Machine-learning estimates, not calculations

3C-SiC, (Pt(C) + K(i)) complex; ML-HSE06 (remark: shallow levels aren't counted); transition level above valence band (+1/0) 1.36 eV
wurtzite AlN (P63mc), Na on Al's site next to interstitial Mn; surrogate HSE06; binding energy (positive if they attract) (between neutral defects) 5.57 eV
m-HfO2, (Ba(Hf) + Re(Hf)) complex; surrogate HSE06; binding energy (positive if they attract) (Ba_Hf(-2) + Re_Hf(+2) → Ba_Hf–Re_Hf(0)) 1.29 eV
ZrO2 (P42/nmc), In migration by the vacancy mechanism, tetragonal, on Zr's site, paired with a vacancy of Zr, charge -5; estimated r²SCAN; migration barrier 2.72 eV
alpha-quartz SiO2 (P3_221), (As(Si) + Na(i)) complex; estimated HSE06; binding energy (positive if they attract) (As_Si(-1) + Na_i(+1) → As_Si–Na_i(0)) 1.65 eV